Estimates, from a fitted model

For each compound: ML-estimated band gap [electronvolts]; ML-estimated Vickers hardness [GPa]; ML-estimated volume per atom [Å³]; ML-estimated thermal conductivity κ [W/(m K)]; ML-estimated characteristic Debye temperature [K]
LaHTe: 1.96 3.30 23 2.86 270
NdEr₃S₆: 2.31 3.40 23 1.52 280
MgAg₂GeTe₄ (I-4, tetragonal): 1.10 1.68 31 0.79 170
Ca2ScPO6: 5.12 10.2 11.1 4.05 680
CsSrPO4: 7.21 3.08 16.2 1.41 320
Ti0.89Ta0.11O2: 3.28 8.7 10.8 3.68 650
HZnTeClO₄: 3.84 2.36 14.3 1.99 280
K₂Si₂Mo₂O₁₁: 3.03 4.96 14.2 2.63 420
NaTi2SbSe6: 0.80 1.43 24 0.76 200
CsYS2: 3.89 2.13 29 2.26 270
DyGdO₃ (Pnma, orthorhombic): 5.67 6.6 14.2 2.24 400
Li₀.₅GePb₁.₇₅S₃.₉₅O₀.₀₅: 2.06 1.37 24 0.64 200
Mg₃Te₅Ge (Pnma, orthorhombic): 1.05 1.83 30 1.27 200
Bi₀.₆₇Sb₁.₃₃Se₂.₇₃S₀.₂₇: 0.96 0.83 27 0.56 170
Sr₂.₅Ca₀.₅GaSb₃: 0.59 2.42 32 0.94 210
CsLa₂H₇: 3.44 2.33 16.8 2.85 260
Ga₀.₁₅Hg₀.₈₅P₀.₁S₀.₉: 1.68 1.08 24 0.395 150
BiOCl₀.₈I₀.₂: 2.37 1.40 20 0.93 190
Ce₂FeSe₄: 1.01 2.46 25 1.35 230
NdScSi2O7 (P21/c): 6.30 9.2 12.3 3.10 550
Ir0.1Os2Ru0.9O6: 0.51 17.1 10.7 22.3 460
FeSeO4: 2.39 4.26 13.1 3.57 370
RbSe₃HgAs: 1.83 0.76 30 0.426 130
MgZn1.97Cd0.03Hg2S5: 2.17 1.71 22 1.00 230